Note: every value here is a machine-learned estimate of the named method's result; none was calculated or measured. Some random noise has been added.

The ML-HSE06 number for the stepwise interstitial binding energy of Ge (Fd-3m) containing Na at an interstitial site attached to a vacancy whose nearest neighbours include two C (remark: all defects neutral) is about 3.4 eV.
Entry for the Ru_Si substitutional defect as a nearest neighbour of the Br-on-Ge substitution in SiGe, ordered as zinc blende (the real alloy is random): ML-HSE06 neutral-pair binding energy = about 1.80 eV.
What does ML-HSE06 give for the binding energy (energy released when two neutral defects form a neutral pair) of a defect pair in germanium with Cd on the Ge sublattice next to substitutional H on the Ge site? about 1.5 eV.
With ML-HSE06, the binding energy (energy released when two neutral defects form a neutral pair) for the Hf_i defect and the In-on-Ge substitution on neighbouring sites in germanium is about 1.2 eV.
System: one Ni atom in an interstitial position and vanadium on a host lattice site on neighbouring sites in Si; functional: ML-HSE06; association energy (energy released on pairing, with all species neutral): 2.3 eV.
